Within ML-DFT-r2SCAN, the Ni$_{2}$In$_{3}$/ZnO(000$\bar{1}$) interface is found to have an interface energy of 1.1 J/m².
TaPt2 on Si(001), with segregated Sb was studied in ML-DFT-r2SCAN, where its interface energy equals 0.5 J/m².
the RuGa/Si(110) interface, with segregated B was studied in ML-DFT-r2SCAN, where its interface energy equals -0.1 J/m².
Within ML-DFT-r2SCAN, the PdGe/CdS(0001) interface is found to have an interface energy of 0.9 J/m².
ZrGa2 on CdSe(000-1) was studied in ML-DFT-r2SCAN, where its interface energy equals 0.2 J/m².
the GdSi/CdSe(0001) interface was studied in ML-DFT-r2SCAN, where its interface energy equals -1.2 J/m².
CaGe2 on GaAs(001) was studied in ML-DFT-r2SCAN, where its interface energy equals -0.3 J/m².
VIr on Si(110), with segregated Al was studied in ML-DFT-r2SCAN, where its interface energy equals 0.2 J/m².